Machine-learning estimates, not calculations

Sc2C (10-10) grown on SrPd2 (100)
functional: ML-estimated r2SCAN+rVV10
W_sep: 2.9 J m-2

Pm-3m PdCu3(110) on Pnma YF3(010)
functional: ML-estimated r2SCAN+rVV10
remark: this method failed a lab check: work of separation
W_sep: 0.5 J m-2

Fe (110) grown on Au (110)
functional: ML-estimated r2SCAN+rVV10
W_sep: 3.5 J m-2

B-terminated aluminium diboride-structured YB2 (0001) covered by Zn (0001)
functional: ML-estimated r2SCAN+rVV10
remark: this method has passed no lab check, and failed one on pairs that react
W_sep: 2.7 J m-2

P6222 NbSi2(0001) on Pm-3m TbZn(100)
functional: ML-estimated r2SCAN+rVV10
W_sep: 3.3 J m-2

TiRe (110) grown on YH2 (111)
functional: ML-estimated r2SCAN+rVV10
W_sep: 2.8 J m-2

WC (11-20) grown on AlB2 (10-11)
functional: ML-estimated r2SCAN+rVV10
W_sep: 3.6 J m-2

I4/mcm TlInSe2(100) on Immm Sr2PdO3(001)
functional: ML-estimated r2SCAN+rVV10
W_sep: 0.4 J m-2

Immm RbO(001) on Fm-3m Rb2SnCl6(110)
functional: ML-estimated r2SCAN+rVV10
W_sep: 0.3 J m-2

Fm-3m Ca(100) on Fm-3m Co2FeAl(110)
functional: ML-estimated r2SCAN+rVV10
W_sep: 2.4 J m-2

P63/mmc Ru(0001) on P6/mmm NdGa2(0001)
functional: ML-estimated r2SCAN+rVV10
W_sep: 4 J m-2

A15 W (100) grown on CaMg2N2 (10-11)
functional: ML-estimated r2SCAN+rVV10
remark: this method failed a lab check: work of separation
W_sep: 2.5 J m-2

AgInO2 (01-12) grown on CaWO4 (112)
functional: ML-estimated r2SCAN+rVV10
W_sep: 0.8 J m-2

Ti-terminated Mn5Si3-structured Ti5Si3 (10−11) covered by Ce (111)
functional: ML-estimated r2SCAN+rVV10
remark: this method has passed no lab check, and failed one on pairs that react
W_sep: 2.8 J m-2

Nb5N6 (10-10) grown on Nb (100)
functional: ML-estimated r2SCAN+rVV10
W_sep: 4 J m-2

AgCd2GaS4 (100) grown on MgTe2 (110)
functional: ML-estimated r2SCAN+rVV10
W_sep: 0.6 J m-2

PtGeSe (010) grown on BiOCl (001)
functional: ML-estimated r2SCAN+rVV10
W_sep: 0.2 J m-2

FePd (101) grown on CdP2 (110)
functional: ML-estimated r2SCAN+rVV10
remark: this method failed a lab check: work of separation
W_sep: 1.7 J m-2

cubic La (100) grown on PrOCl (001)
functional: ML-estimated r2SCAN+rVV10
remark: this method failed a lab check: work of separation
W_sep: 0.7 J m-2

Rh(111) on W2C(111) (ζ-Fe2N structure)
functional: ML-estimated r2SCAN+rVV10
remark: this method has passed no lab check, and failed one on pairs that react
W_sep: 4.5 J m-2

ZrNi3 (0001) grown on BeO (0001)A
functional: ML-estimated r2SCAN+rVV10
remark: this method failed a lab check: work of separation
W_sep: 1.9 J m-2

Rb2Se (110) grown on ilmenite-type CaSnO3 (10-14)
functional: ML-estimated r2SCAN+rVV10
W_sep: 0.9 J m-2

PbTe (100) grown on ThOS (001)
functional: ML-estimated r2SCAN+rVV10
W_sep: 0.4 J m-2

ZrS2 (0001) grown on BiF3 (100)
functional: ML-estimated r2SCAN+rVV10
W_sep: 0.3 J m-2